triclinic Rh(SO$_4$)F (P$\bar{1}$, #2) by ML-r²SCAN => integrated IR intensity (strongest peak) 1681 km/mol
PbCaTe2 (R-3m) by ML-r²SCAN+rVV10 => Debye temp. (from avg. phonon frequency) 186 K